Surrogate-model predictions

| Crystal | Symmetry | System | Method | Remark | Transition level above valence band (0/-2) [eV] |
|---|---|---|---|---|---|
| polar orthorhombic hafnium(IV) oxide | Pca2<sub>1</sub>, orthorhombic | Lu dopant on a Hf site complexed with an interstitial Na atom | surrogate DFT-HSE06 | shallow levels aren't counted | 5.72 |